Machine-learning estimates, not calculations

Within ML-estimated r2SCAN+rVV10, P42/mnm RuO2(110) on Fm-3m BaS(100) (remark: this method failed a lab check: work of separation) is found to have a work of separation of 1 J/m².

the γ′-Cu$_{3}$Al(100)/rhombohedral MgTiO$_{3}$(0001) interface was studied in ML-estimated r2SCAN+rVV10 (remark: this method failed a lab check: work of separation), where its work of separation equals 0.9 J/m².